Compound	Symmetry	Theory	Electronic permittivity
Mg5HgSeS5	P3m1	ML-HSE06	4.45